Machine-learning estimates, not calculations

rhombohedral LaAlO3 (R-3c), Sn on La's site next to Zn on La's site | estimated HSE06 (remark: shallow levels aren't counted) | E(0/-2) - E_VBM 3.94 eV
monoclinic hafnia, Re at the Hf position next to a Hf vacancy | ML-predicted HSE06 (remark: shallow levels aren't counted) | E(-3/-4) - E_VBM 4.71 eV
gallium nitride, Cl at the N position next to Re at the Ga position | ML-HSE06 (remark: shallow levels aren't counted) | E(0/-1) - E_VBM 3.18 eV
c-indium(III) oxide, Ag at the In position next to Zn at the In position | ML-estimated HSE06 (remark: shallow levels aren't counted) | E(0/-1) - E_VBM 1.2 eV
rutile germania, P at the O position next to S at the O position | ML-estimated HSE06 (remark: shallow levels aren't counted) | E(+1/0) - E_VBM 2.14 eV
theta-aluminum oxide, C at the O position next to Lu at the Al position | ML-predicted HSE06 (remark: shallow levels aren't counted) | E(+3/+2) - E_VBM 1.77 eV
beta-silicon carbide, vanadium at the Si position next to F at an interstitial site | ML-HSE06 (remark: shallow levels aren't counted) | E(0/-1) - E_VBM 1.5 eV
carbon (Fd3̄m), substitutional Sn dopant next to N at an interstitial site | ML-predicted HSE06 (remark: shallow levels aren't counted) | E(0/-1) - E_VBM 3.13 eV